These calculated values have been blurred a little, so none is exact.

The electron barrier from the lower sheet into the upper obtained with approximate r²SCAN+rVV10 with HSE06 band edges for MoSTe on MoSeTe is about 0.24 eV.
At the approximate r²SCAN+rVV10 with HSE06 band edges level, the electron barrier from the lower sheet into the upper for monolayer SnSe stacked on monolayer PtSe$_2$ is 0.57 eV.
Entry for monolayer MgCl$_2$ stacked on monolayer InOCl: approximate r²SCAN+rVV10 with HSE06 band edges electron barrier from the lower sheet into the upper = about 2.52 eV.
The short answer is that the approximate r²SCAN+rVV10 with HSE06 band edges electron barrier from the lower sheet into the upper for monolayer LaOCl stacked on monolayer PtTe$_2$ is 1.9 eV.
With approximate r²SCAN+rVV10 with HSE06 band edges, the electron barrier from the lower sheet into the upper for monolayer HfSSe stacked on monolayer Sb$_2$Te$_3$ is about -0.5 eV.
For PdSe2 on In2Se3-oct, the approximate r²SCAN+rVV10 with HSE06 band edges electron barrier from the lower sheet into the upper is about 1.75 eV.
What does approximate r²SCAN+rVV10 with HSE06 band edges give for the electron barrier from the lower sheet into the upper of InSe on CdI2? -0.6 eV.
The approximate r²SCAN+rVV10 with HSE06 band edges result for the electron barrier from the lower sheet into the upper of monolayer LaOCl stacked on monolayer ScOBr is 1.35 eV.
Property: electron barrier from the lower sheet into the upper; system: monolayer antimonene stacked on monolayer In2Se3-tet; approximate r²SCAN+rVV10 with HSE06 band edges value: about 0.43 eV.
